Learned estimates of DFT results for known or invented materials (not first-principles results).

Crystal, Theory, Interface energy E_int [J m-2]
CoAl on diamond(001), ML-r²SCAN, 4.06
YPd3 on 4H-SiC(000-1), ML-r²SCAN, 1.23
V2B3 deposited on InGaP2(001), ML-r²SCAN, 1.54
Ti3SiC2 deposited on CdS(000-1), ML-r²SCAN, -2.29
Eu on β-Ga2O3(010), ML-r²SCAN, -3.92
TiPt3 deposited on Ga2AsP(001), ML-r²SCAN, 0.73
TaS2 deposited on CdSe(0001), ML-r²SCAN, 0.37
LaPd5 deposited on ZnS(110), ML-r²SCAN, -0.06
CoSi deposited on InGaP2(001), ML-r²SCAN, 1.65
HfRh3 deposited on AlGaN2(000-1), ML-r²SCAN, 1.57
"La2Sn5 deposited on Si(110), with segregated Sn", ML-r²SCAN, 0.62
NbS deposited on InAs(100), ML-r²SCAN, 0.29
Mg2Cu deposited on GaAs(100), ML-r²SCAN, 0.25
RuZn3 deposited on AlN(10-10), ML-r²SCAN, 2.06
ErH2 deposited on InAlP2(001), ML-r²SCAN, -0.38
Mo2B deposited on SiGe(110), ML-r²SCAN, 1.32
Y on BAs(110), ML-r²SCAN, -2.76
PdGa5 on InAs(001), ML-r²SCAN, 0.41
ZrB2 deposited on 3C-SiC(100), ML-r²SCAN, 2.82
Ti3Ga deposited on InAlAs2(110), ML-r²SCAN, 0.30
Nb4N5 deposited on GaN(10-10), ML-r²SCAN, 1.60
Hf3Si2 on AlN(0001), ML-r²SCAN, 2.16
Lu5Si3 deposited on AlAs(001), ML-r²SCAN, -0.05
HfAl3 deposited on SiGe(100), ML-r²SCAN, 1.07
"IrGa deposited on Si(110), with segregated N", ML-r²SCAN, -0.35
Ni2In3 deposited on BP(001), ML-r²SCAN, 1.21
WIr3 deposited on ZnTe(110), ML-r²SCAN, 1.70
VNi2Ga on diamond(001), ML-r²SCAN, 3.75
TaN deposited on SiGe(110), ML-r²SCAN, -0.24
CrB deposited on diamond(100), ML-r²SCAN, 4.69
K deposited on CdSe(0001), ML-r²SCAN, -2.09
IrGa deposited on diamond(111), ML-r²SCAN, 3.11